* DyO₄V₂ (No. 109): ML-r²SCAN (remark: 4f moments left out) mean field temperature 609 K
* Ru₃Sn (No. 194): ML-r²SCAN lowest plasmon 18 eV
* BeMnO3 (R-3c): ML-r²SCAN magnetisation 0.00 T
* AsNiSb (No. 198): ML-r²SCAN cohesive energy with spin-orbit coupling 3.5 eV/atom
* GaPd2Te (P4/mmm): ML-r²SCAN interband ε2 (1 eV) 20
* AsCl (No. 11), 300 K: ML-r²SCAN+rVV10 median speed (heat carriers) 1.6 km/s
* Fe₁₃P₅ (No. 164): ML-r²SCAN transverse sound speed 3.1 km/s
* CoSe₂Sn (No. 11): ML-r²SCAN+rVV10 largest atomic moment 1.6 μB